Estimates from a network trained on simulations (not calculations):

| formula | space group | case | method | result |
|---|---|---|---|---|
| HfLiS₄Sc | R3̄ | at 300 kelvin | ML-r²SCAN | lattice thermal conductivity κ_l in the absence of isotopic disorder 4.0 W/(m·K) |
| PdPtS₂ | Pmna | at 300 kelvin | ML-r²SCAN | lattice thermal conductivity κ_l in the absence of isotopic disorder 45 W/(m·K) |
| Ba₂O₃Se | P1̄ | at 300 kelvin | ML-r²SCAN+U | lattice thermal conductivity κ_l in the absence of isotopic disorder 1.03 W/(m·K) |
| Mg₂S₄Zr | P4₁22 | at 300 kelvin | ML-r²SCAN | lattice thermal conductivity κ_l in the absence of isotopic disorder 5.1 W/(m·K) |
| Ba₂MgSb₂ | Cmc2₁ | at 300 kelvin | ML-r²SCAN+rVV10 | lattice thermal conductivity κ_l in the absence of isotopic disorder 1.85 W/(m·K) |
| As₂LiO₇Y | C2 | at 300 kelvin | ML-r²SCAN | lattice thermal conductivity κ_l in the absence of isotopic disorder 2.20 W/(m·K) |
| MgO₃Sn | R3̄ | at 300 kelvin | ML-r²SCAN | lattice thermal conductivity κ_l in the absence of isotopic disorder 13.9 W/(m·K) |
| LaO₂₄Tm₇Y₈ | P2₁/m | temperature: 300 | ML-r²SCAN | directionally averaged lattice thermal conductivity κ_l at room temperature for a monoisotopic composition (Peierls–Boltzmann equation, r2SCAN) 4.0 W/(m·K) |